According to ML-r2SCAN and r2SCAN+rVV10, Fe2MgCuSe4 [I-4] has a reflectance in the transparent region below the gap of 0.26.

According to ML-hybrid DFT (HSE06), BNd<sub>3</sub>O<sub>9</sub>W [P6<sub>3</sub>] has a reflectance in the transparent region below the gap of 0.11.

At the ML-hybrid DFT (HSE06) level, AsMg<sub>2</sub>O<sub>6</sub>Sc [R3] shows a reflectance in the transparent region below the gap of 0.09.

According to ML-DFT (r2SCAN), CMg<sub>2</sub> [Fm-3m] has a reflectance in the transparent region below the gap of 0.23.

At the ML-hybrid DFT (HSE06) level, C<sub>4</sub>CoN<sub>4</sub>Ni [Cmcm] shows a reflectance in the transparent region below the gap of 0.08.

According to ML-DFT (r2SCAN), LaNO<sub>4</sub>SiTi [Cc] has a reflectance in the transparent region below the gap of 0.14.

At the ML-hybrid DFT (HSE06) level, Na<sub>3</sub>O<sub>4</sub>V [C2/c] shows a reflectance in the transparent region below the gap of 0.058.

At the ML-r2SCAN and r2SCAN+rVV10 level, BaBi<sub>4</sub>Sn<sub>2</sub>Te<sub>9</sub> [P2<sub>1</sub>] shows a reflectance in the transparent region below the gap of 0.40.

At the ML-hybrid DFT (HSE06) level, KNb<sub>3</sub>O<sub>10</sub>Sr<sub>2</sub> [P4/mmm] shows a reflectance in the transparent region below the gap of 0.11.

According to ML-hybrid DFT (HSE06), Ca<sub>3</sub>HfN<sub>6</sub>Th<sub>2</sub> [C2/m] has a reflectance in the transparent region below the gap of 0.20.

According to ML-r2SCAN+U and HSE06, O<sub>32</sub>SnSr<sub>3</sub>V<sub>12</sub> [P6<sub>3</sub>] has a reflectance in the transparent region below the gap of 0.12.

According to ML-DFT (r2SCAN), Ag3Sn2Ge3Au6 [I-43m] has a reflectance in the transparent region below the gap of 0.42.